Approximate values: calculated results with some random noise added.

Based on approximate HSE, the binding energy (positive if they attract) (Ge_Al(-1) + Si_Al(-1) → Ge_Al–Si_Al(-2)) for Ge on Al's site next to Si on Al's site in alpha-Al2O3 (R-3c) is estimated at about 1.67 eV.
For the S-Zn pair (S_O–Znᵢ) in wurtzite ZnO, the binding energy (positive if they attract) (between neutral defects) expected from approximate HSE is -0.2 eV.
The predicted partition energy (inside Ge less inside Si) for Se substituting for Ge or Si at the Ge/Si(001) heterointerface (1.69×10¹⁴ cm⁻²), using approximate HSE, is 0.18 eV.
The approximate HSE functional places the metastable transition level below conduction band (-2/-3) for the vacancy-vacancy pair (VO–VO) in wurtzite BeO at 0.38 eV.
Using approximate r²SCAN, we find that the binding energy (positive if they attract) (N_C(+1) + P_Si(+1) → N_C–P_Si(+2)) for the N-P pair (NC–PSi) in 4H-SiC is -1.0 eV.
According to approximate r²SCAN, the segregation energy (from the interior of AlN) for interfacial N-site P in the AlN/GaN(0001) heterostructure (2.85×10¹⁴ cm⁻²) equals about -1.5 eV.
We report the approximate r²SCAN partition energy (inside Ge less inside Si) for In in place of Ge or Si at the interface of Ge on Si(001) (1.69×10¹⁴ per cm²) as -0.59 eV.
Within the approximate HSE06 + SOC approximation, the electron barrier from the first layer into the second for Hg0.375Cd0.625S0.5625Te0.4375/Hg0.4375Mg0.5625S0.1875Se0.8125 on Hg0.6875Mg0.3125Se(001) takes the value 0.5 eV.
Approximate HSE | antimony occupying the germanium site at the interface of GaAs grown on (110)-oriented germanium (1.46×10¹⁴ cm⁻²) | segregation energy (from the interior of Ge) | about -0.01 eV
